# Approximate values from a learned model for materials that may not exist (not calculations)

formula  theory  remark  dens. [g/cm^3]
amorphous Te0.71Se0.24Ge0.05  ML-r2SCAN+rVV10  a learned potential made the glass  5.39